# Machine-learning estimates for materials that may not exist (not first-principles results)

When CuMgMn3O8 (C2/m, monoclinic) is calculated with ML-r²SCAN, the modulus of rigidity (G) is 60 GPa.
We ran an ML model of a dielectric-dependent hybrid with spin–orbit coupling on SrTi0.25Sn0.75O3/PbTi0.75Zr0.25O3 on a (001) PbHf0.5Ge0.5O3 substrate (remark: this method failed a lab check) and found that its CBO (PbZr0.25Ti0.75O3 − SrSn0.75Ti0.25O3) is -1.30 eV.
We ran ML-HSE06 on a (100) slab of K3SbO4 (Pnma, orthorhombic) (from the bulk band edges) and found that its ionisation energy is 5.65 eV.
We ran ML-r²SCAN on Co10Sn5As3P2 (P21/m) and found that its bulk elastic modulus is 149 GPa.
When GaSb0.75As0.25/aluminum phosphide on a (110) InP substrate is calculated with ML-HSE06 with spin–orbit coupling (remark: this method failed a lab check), the VBO (GaAs0.25Sb0.75 − AlP) is 1.39 eV.
When orthorhombic strontium stannate (001) covered by cubic Nb3Te (110) is calculated with ML-r2SCAN+rVV10 with HSE06 band edges (remark: this method failed a lab check), the electron barrier height is -0.11 eV.
We ran ML-r2SCAN+rVV10 on tetragonal ditungsten boride (211) on top of cubic gold (111) (remark: this method failed a lab check) and found that its W_sep is 3.23 J m-2.
When lithium at the calcium position in Ca3AlP3 (Pnma, orthorhombic) is calculated with ML-r2SCAN with HSE06 band edges (remark: further charges may be stable), the trap level E_t − E_v (0/-) is 0.16 eV.